{"compound": "PbPtTeO6", "space_group": "P-31c", "method": "ML-r2SCAN meta-GGA", "band gap pressure coefficient [meV/GPa]": 3}
{"compound": "GeTi2O6", "space_group": "Cc", "method": "ML-r2SCAN meta-GGA", "band gap pressure coefficient [meV/GPa]": 11}
{"compound": "V2MoSe4S2", "space_group": "P3m1", "method": "ML-r2SCAN+rVV10", "band gap pressure coefficient [meV/GPa]": -36}
{"compound": "InI3 (indium triiodide)", "space_group": "C2/m", "method": "ML-r2SCAN+U+rVV10", "band gap pressure coefficient [meV/GPa]": -142}
{"compound": "Y2MgPdO6 (yttrium magnesium palladium oxide)", "space_group": "P21/c", "method": "ML-r2SCAN meta-GGA", "band gap pressure coefficient [meV/GPa]": 15}
{"compound": "MgZnO4", "space_group": "R-3m", "method": "ML-r2SCAN+U+rVV10", "band gap pressure coefficient [meV/GPa]": 6}
{"compound": "Ni2CoSbO6", "space_group": "I-43d", "method": "ML-r2SCAN meta-GGA", "band gap pressure coefficient [meV/GPa]": -1}
{"compound": "C2H6N3O4PS", "space_group": "Cc", "method": "ML-r2SCAN+rVV10", "band gap pressure coefficient [meV/GPa]": -63}
{"compound": "Mg10Mn2Zn3Se6S9", "space_group": "I212121", "method": "ML-r2SCAN meta-GGA", "band gap pressure coefficient [meV/GPa]": 20}
{"compound": "TlRhSiS4", "space_group": "P21/m", "method": "ML-r2SCAN+rVV10", "band gap pressure coefficient [meV/GPa]": -35}
{"compound": "Ba(BH4)2", "space_group": "Pbcn", "method": "ML-r2SCAN meta-GGA", "band gap pressure coefficient [meV/GPa]": -79}
{"compound": "Cs2CaMgP2S8", "space_group": "P-1", "method": "ML-r2SCAN+rVV10", "band gap pressure coefficient [meV/GPa]": -39}
{"compound": "MgGa2GeO6", "space_group": "R-3m", "method": "ML-r2SCAN meta-GGA", "band gap pressure coefficient [meV/GPa]": 41}
{"compound": "LiFeF4", "space_group": "Pbcm", "method": "ML-r2SCAN+U", "band gap pressure coefficient [meV/GPa]": -13}
{"compound": "Rb3ScS3 (rubidium scandium sulfide)", "space_group": "P2/m", "method": "ML-r2SCAN+rVV10", "band gap pressure coefficient [meV/GPa]": 44}
{"compound": "CsNbO3 (cesium metaniobate)", "space_group": "Amm2", "method": "ML-r2SCAN meta-GGA", "band gap pressure coefficient [meV/GPa]": -46}